These calculated values have been blurred a little, so none is exact

bixbyite In2O3 (space group Ia-3), interstitial H directly beside a single W atom replacing In
functional: approximate HSE06
thermodynamic +4/+3 level above the valence band: 1.55 eV

zircon-type HfSiO4, La replacing a Hf atom beside La in place of one Hf atom
functional: approximate HSE06
association energy for La_Hf(-1) + La_Hf(0) → La_Hf–La_Hf(-1): 0.37 eV

alpha-Al2O3 (space group R-3c), Al vacancy paired with a single H interstitial at nearest-neighbour distance
functional: approximate HSE06
remark: the host may rearrange around v_Al–H_i(+1); v_Al can rearrange into a lower defect
energy lowering upon pairing, v_Al(0) + H_i(+1) → v_Al–H_i(+1): 1.84 eV

β-Ga2O3 (space group C2/m), complex of the Si-on-Ga substitution and a single H interstitial at nearest-neighbour separation
functional: approximate HSE06
binding energy of the complex formed via Si_Ga(+1) + H_i(+1) + 2 e⁻ → Si_Ga–H_i(0): 0.07 eV

diamond cubic Si, B_Si-Mn_i pair
functional: approximate HSE06
ε(+1/0) above the valence band maximum: -0.28 eV

C-type Sc2O3, single F atom replacing O directly beside Si on the Sc sublattice
functional: approximate HSE06
(+2/0) level measured from the valence band maximum: 4.69 eV

bulk 2H-WS2, N_S-V_W pair
functional: approximate HSE06
-1/-2 ionization level above the VBM: 1.33 eV

rhombohedral LaAlO3 (space group R-3c), Mg_Al-Sr_La pair
functional: approximate HSE06
reaction energy gain for Mg_Al(-1) + Sr_La(-1) → Mg_Al–Sr_La(-2): -0.2 eV